# Properties predicted by machine learning for materials that may not exist (not calculations)

## Ir(110)–ML SnSe interface
ML-r2SCAN+rVV10 results
unrelaxed separation energy per unit area: 3.77 J m⁻²

## orthorhombic O$_{20}$PtZr$_{9}$(100) (Pccn, No. 56)
an ML model of the study of adsorption in HSE06 (starting from r2SCAN's structures) results
NH$_{3}$ adsorption energy (HSE06): -1.58 eV

## Ru63Sn (Fmm2), (001) surface
ML-r2SCAN results
γ$_{surf}$: 2.66 J m⁻²

## amorphous lanthanum aluminum hafnium oxide (La$_{0.42}$Al$_{0.34}$Hf$_{0.24}$O$_{1.62}$)
ML-r2SCAN+rVV10 results
remark: a learned potential made the glass
density: 6.17 g/cm³

## spinel Mg$_{2}$GeO$_{4}$(111) on a cubic AlAs(110) substrate
ML-r2SCAN+rVV10 with HSE06 band edges results
valence band step from AlAs to Mg$_{2}$GeO$_{4}$: -3.09 eV

## BiY2Se5 (P21/m)
ML-r2SCAN+rVV10 results
formation enthalpy: -1.48 eV/atom

## orthorhombic Cu$_{2}$Ga$_{3}$Pt$_{16}$Rh (Cmcm, No. 63), neutral $\mathrm{V_{Pt}}$, Pt-rich
ML-r2SCAN results
energy of formation: 0.60 eV

## W$_{5}$Si$_{3}$ on top of c-BN(110)
ML-r2SCAN with HSE06 band edges results
remark: this method failed a lab check
Φ$_{Bn}$: 3.00 eV

## tetragonal GaSrTe$_{3}$ (P4$_{2}$/m, No. 84)
ML-r2SCAN+rVV10 results
formation enthalpy: -0.94 eV/atom

## amorphous potassium silicon aluminum boron oxide (K$_{0.4}$Si$_{0.27}$Al$_{0.26}$B$_{0.07}$O$_{1.235}$)
ML-r2SCAN results
remark: a learned potential made the glass
total dielectric constant (electronic + ionic): 6.32

## Cr(110) bonded to β-silicon nitride-structured Si$_{3}$N$_{4}$(10−10)
ML-r2SCAN+rVV10 results
remark: this method failed a lab check
work of separation (WoS): 3.30 J m⁻²

## Fm-3m Pt(110) on Pm-3n Nb3Sn(110), fit 4
ML-r2SCAN+rVV10 results
remark: this method failed a lab check
work of interfacial separation: 6.59 J m⁻²

## C2/c Ba2ZnO3(001) on P63/mmc InSe(0001)
ML-r2SCAN+rVV10 results
remark: this method failed a lab check
work of interfacial separation: 0.35 J m⁻²

## rhombohedral BiGaGe$_{2}$Te$_{6}$ (R3, No. 146)
ML-GW (G0W0@r2SCAN) results
estimated band gap: 1.04 eV

## cubic AsIn$_{3}$Se$_{3}$(110) (P2$_{1}$3, No. 198), from the bulk band edges
ML-HSE06 results
IP: 6.07 eV

## triclinic Br$_{24}$CdCs$_{8}$Hg$_{7}$ (P-1, No. 2)
ML-r2SCAN+rVV10 results
electron band mass: 0.40 m_e

## junction between β-(Al$_{x}$Ga$_{1-x}$)$_{2}$O$_{3}$ (x = 0.375) and β-Al$_{0.25}$In$_{0.25}$Ga$_{1.5}$O$_{3}$ grown on β-Al$_{0.5}$Ga$_{1.5}$O$_{3}$(−201)
an ML model of a dielectric-dependent hybrid + spin-orbit coupling results
remark: this method failed a lab check
conduction band step from β-Al$_{0.75}$Ga$_{1.25}$O$_{3}$ to β-Al$_{0.25}$In$_{0.25}$Ga$_{1.5}$O$_{3}$: -0.52 eV

## cubic NiO (F-43m, No. 216), $\mathrm{Ni_{O}}$
ML-HSE06 results
remark: further charges may be stable
(-/0) defect level above the top of the valence band: 2.26 eV

## monoclinic Se$_{4}$TiZr(001) (P2/m, No. 10)
ML-optB86b-vdW results
γ$_{surf}$: 0.16 J m⁻²

## monoclinic Hf$_{5}$Pt$_{6}$Si$_{6}$ (C2/m, No. 12)
ML-r2SCAN results
formation enthalpy: -1.02 eV/atom

## orthorhombic Ag$_{2}$S$_{3}$Se(010) (Cmc2$_{1}$, No. 36), from the bulk band edges
ML-HSE06 results
IP: 6.08 eV

## fcc Ni(100) on post-perovskite CaPtO$_{3}$(110)
ML-r2SCAN+rVV10 results
remark: this method failed a lab check
work of interfacial separation: 3.30 J m⁻²

## hexagonal Mn$_{3}$Ta$_{4}$(10-10) (P6$_{3}$/mmc, No. 194)
ML-PBEsol results
work function Φ: 4.39 eV

## Ga(010) bonded to SrO(001)
ML-r2SCAN+rVV10 with HSE06 band edges results
Φ$_{Bn}$: 2.30 eV

## Zn(0001) on Ta2O5(100) (B-type pentoxide structure)
ML-r2SCAN+rVV10 with HSE06 band edges results
Φ$_{Bn}$: 0.41 eV

## rhombohedral Ga$_{4}$Ge$_{3}$Se$_{4}$Si (R-3m, No. 166)
ML-r2SCAN and r2SCAN+rVV10 results
static dielectric constant ε$_{0}$: 11.0

## C12H8S4 (P-1), S on H's site
ML-DD-RSH-CAM results
remark: further charges may be stable
(-/0) defect level above the top of the valence band: 3.02 eV

## junction between Sr$_{x}$Pb$_{1-x}$SnO$_{3}$ (x = 0.5) and Sr$_{x}$Pb$_{1-x}$TiO$_{3}$ (x = 0.5) grown on K$_{0.5}$Na$_{0.5}$NbO$_{3}$(001)
an ML model of a dielectric-dependent hybrid + spin-orbit coupling results
remark: this method failed a lab check
valence band step from Sr$_{0.5}$Pb$_{0.5}$TiO$_{3}$ to Sr$_{0.5}$Pb$_{0.5}$SnO$_{3}$: -0.46 eV

## cubic CdSe$_{8}$Zn$_{7}$ (F-43m, No. 216), $\mathrm{Al_{Zn}}$
ML-r2SCAN with HSE06 band edges results
remark: further charges may be stable
(0/+) defect level above the top of the valence band: 2.17 eV

## CsSc2InO5 (C2/m)
ML-r2SCAN0 results
high-frequency dielectric constant ε$_{∞}$: 3.33

## monoclinic F$_{14}$P$_{10}$S$_{28}$Zr$_{5}$ (Pc, No. 7)
ML-r2SCAN+rVV10 results
formation enthalpy: -1.53 eV/atom

## CsKCuPO4 (P21/c), Ca on K's site
ML-r2SCAN with HSE06 band edges results
remark: further charges may be stable
(0/+) defect level above the top of the valence band: 3.67 eV